These calculated values have been blurred a little, so none is exact

## monoclinic HfO2, nearest-neighbour configuration of S occupying one O site and the Li_i defect
approximate HSE06 results
remark: S_O–Li_i(+5) may not be converged; a level of S_O–Li_i may be missing
binding energy (positive if they attract) (S_O(+4) + Li_i(+1) → S_O–Li_i(+5)): -0.23 eV